Estimated by a model fitted to DFT

Compound	Method	Remark	Result
orthorhombic Ag3Sn(100) on tetragonal YPO4(100)	ML-r2SCAN+rVV10	this method failed a lab check: work of separation	work of separation (WoS) 0.55 J/m^2
rhombohedral KSmS2(10-14) on cubic Xe(110)	ML-r2SCAN+rVV10	-	work of separation (WoS) 0.14 J/m^2
hexagonal Cr2AlC(10-10) on Td-TaIrTe4(001)	ML-r2SCAN+rVV10	-	work of separation (WoS) 0.8 J/m^2
polar orthorhombic hafnia-type HfO2(100)/Ca(111) interface	ML-r2SCAN+rVV10	this method failed a lab check: a work of adhesion's change between two substrates	interfacial cleavage energy 1.67 J/m^2
Pm-3m PrCd(111) on P4mm BaTiO3(100)	ML-r2SCAN+rVV10	this method failed a lab check: work of separation	work of separation (WoS) 2.34 J/m^2
LiTaO3(11−20)/Cu3Au(111) interface	ML-r2SCAN+rVV10	this method failed a lab check: a work of adhesion's change between two substrates	interfacial cleavage energy 0.93 J/m^2
cubic ZnGa2O4(100) on tetragonal PrOBr(001)	ML-r2SCAN+rVV10	-	work of separation (WoS) 1.12 J/m^2
fcc Cu(110) on CsCl-type TmTl(100)	ML-r2SCAN+rVV10	-	work of separation (WoS) 3.19 J/m^2
face-centered cubic Ag(100) on orthorhombic Rb2PtS2(001)	ML-r2SCAN+rVV10	this method failed a lab check: work of separation	work of separation (WoS) 0.42 J/m^2
α-Pt2Si(112) on MoSi2-type OsAl2(001)	ML-r2SCAN+rVV10	this method failed a lab check: work of separation	work of separation (WoS) 3.09 J/m^2
trigonal TiTe2(0001) on cubic ScAl3(111)	ML-r2SCAN+rVV10	-	work of separation (WoS) 0.87 J/m^2
P213 CoSi(100) on P63/mmc Ru(0001)	ML-r2SCAN+rVV10	-	work of separation (WoS) 4.2 J/m^2